Values estimated by a neural network for possibly hypothetical materials

Q: What does an ML model of a learned potential give for amorphous Sb12Se88?
A: The ρ$_{mass}$ is 4.46 g/cm3.

Task: estimate the ML model of a learned potential result for melt-quenched amorphous Ge$_{35}$Sb$_{14}$Se$_{4}$Te$_{47}$.
Answer: ρ$_{mass}$ 5.59 g/cm3

Task: estimate the ML model of a learned potential result for amorphous Al62Y38 oxynitride with 38% N.
Answer: ρ$_{mass}$ 3.99 g/cm3

Q: What does an ML model of a learned potential give for melt-quenched amorphous Si$_{0.61}$Y$_{0.3}$Ti$_{0.09}$O$_{1.85}$?
A: The ρ$_{mass}$ is 3.22 g/cm3.